monoclinic Bi2 O9 Sb1 Sr1 Ta1 (C2/m)
functional: ML-r2SCAN meta-GGA
electron effective mass: 0.68 electron masses

triclinic Ag4 Pu3 Se8 U1 (P1)
functional: ML-r²SCAN+rVV10
electron effective mass: 10.0 electron masses

SnCrF6 (Pc)
functional: ML-r²SCAN+U
electron effective mass: 1.06 electron masses

orthorhombic B6 Br1 Na3 O10 (Pnma)
functional: ML-r2SCAN meta-GGA
electron effective mass: 0.57 electron masses

monoclinic Cd1 Cs3 Se5 V1 (C2/m)
functional: ML-r2SCAN meta-GGA
electron effective mass: 5.7 electron masses

monoclinic H6 Na4 Os1 P2 Pd1 (P2<sub>1</sub>)
functional: ML-r2SCAN meta-GGA
electron effective mass: 0.93 electron masses

orthorhombic Ca2 Cl12 Ir1 K2 Pb1 (P2<sub>1</sub>2<sub>1</sub>2)
functional: ML-r²SCAN+rVV10
electron effective mass: 17.9 electron masses

K2CuInP2 (Ibam)
functional: ML-r²SCAN+rVV10
electron effective mass: 0.258 electron masses

orthorhombic Cs5 F2 O4 P1 (Amm2)
functional: ML-r2SCAN meta-GGA
electron effective mass: 0.49 electron masses

monoclinic C<sub>7</sub>H<sub>5</sub>BrO<sub>2</sub> (P2<sub>1</sub>/c)
functional: ML-r²SCAN+rVV10
electron effective mass: 5.4 electron masses

CdZnOS (P-1)
functional: ML-r2SCAN meta-GGA
electron effective mass: 0.176 electron masses

monoclinic Ga1 N1 Si1 Sr2 (P2<sub>1</sub>/m)
functional: ML-r²SCAN+rVV10
electron effective mass: 0.56 electron masses